Approximate values from a learned model for known or invented materials:

Crystal, Space group, Method, Shear modulus [GPa]
tetragonal NaLaMo2O8, #82, ML-r2SCAN, 32.0
cubic La6Co3Pd3P16S, #218, ML-r2SCAN, 61